# Machine-learning estimates for known or invented materials

When I41/amd Sn(100) on P-3m1 CaCd2Sb2(0001) is calculated with ML-r2SCAN+rVV10 with HSE06 band edges (remark: this method failed a lab check), the Schottky barrier to the conduction band is 0.70 eV. When Pnma IrSi(010) on I4/mmm Ca2ZnN2(001) is calculated with ML-r2SCAN+rVV10 with HSE06 band edges (remark: this method failed a lab check), the Schottky barrier to the conduction band is 0.71 eV. We ran ML-r2SCAN+rVV10 with HSE06 band edges on tetragonal ZrO2(001) with a HoRh(110) overlayer, fit 3 (remark: this method failed a lab check; 4f levels left out) and found that its Schottky barrier to the conduction band is 0.97 eV. When CdF2(110) with a TiSi(110) overlayer, fit 2 is calculated with ML-r2SCAN+rVV10 with HSE06 band edges (remark: this method failed a lab check), the Schottky barrier to the conduction band is 0.16 eV. We ran ML-r2SCAN+rVV10 with HSE06 band edges on Zr2N2S(0001) with a Sn(100) overlayer (remark: this method failed a lab check) and found that its Schottky barrier to the conduction band is -0.08 eV. When KLuS2(10-11) with a HfN(100) overlayer is calculated with ML-r2SCAN+rVV10 with HSE06 band edges (remark: this method failed a lab check), the Schottky barrier to the conduction band is 0.26 eV. We ran ML-r2SCAN+rVV10 with HSE06 band edges on BiSe2(100) with a 1T'-MoTe2(001) overlayer (remark: this method failed a lab check) and found that its Schottky barrier to the conduction band is 0.42 eV. When KBr(100) with a TiW(100) [bcc (100)] overlayer is calculated with ML-r2SCAN+rVV10 with HSE06 band edges (remark: this method failed a lab check), the Schottky barrier to the conduction band is 0.74 eV.